To the reader: each result here is what a machine-learned model estimates the named functional would give, not a calculation or measurement. Some random noise has been added.

Within the ML-estimated HSE06 approximation, the pair binding energy (energy of the isolated neutral defects minus that of the neutral pair) for the Cl interstitial and one Co atom in an interstitial position on neighbouring sites in BN (P63/mmc) takes the value about 4.1 eV.
Note that the ML-estimated HSE06 defect-defect binding energy for α-Al2O3 containing Sr substituting for Al and interstitial Na as nearest neighbours (remark: all defects neutral) is 7.07 eV.
The ML-estimated HSE06 complex binding energy (sum of the two neutral formation energies minus that of the neutral pair) for the Sc_i defect adjacent to substitutional Zn on the Ce site in CeO2 is 5.39 eV.
The ML-estimated HSE06 association energy (energy released on pairing, with all species neutral) for a defect pair in zinc-blende GaSb with a single B interstitial next to Ag substituting for Ga is 2.5 eV.
